ML estimates for possibly hypothetical materials (not simulated directly)

When the HgCdTe (50% Hg)/CdSe heterojunction, pseudomorphic on CdTe(001) is calculated with ML-HSE06 with spin–orbit coupling (remark: this method failed a lab check), the valence-band edge of Hg0.5Cd0.5Te above that of CdSe is 0.64 eV.
When the InGaAs (31.25% In)/InGaAs (25% In) heterojunction, pseudomorphic on In0.5Al0.5P(001) is calculated with ML-HSE06 with spin–orbit coupling (remark: this method failed a lab check), the conduction-band edge of In0.25Ga0.75As above that of In0.3125Ga0.6875As is 0.05 eV.
When tetragonal Ca2Ru5Be9 in I4/mmm is calculated with ML-r2SCAN meta-GGA, the enthalpy of formation is -0.20 eV/atom.
We ran ML-r2SCAN with HSE06's shift on Ga34Ge31Se35 glass (at.%) (remark: a learned potential made the glass; this method failed a lab check) and found that its predicted optical band gap (Tauc) is 0.92 eV.